Machine-learning estimates, not calculations

Vacancy-mediated Hf diffusion in SiC (F-43m) (3C, on C's site, paired with a vacancy of C, charge +1) was studied in ML-estimated HSE06, where its rate-limiting migration barrier equals 5.56 eV.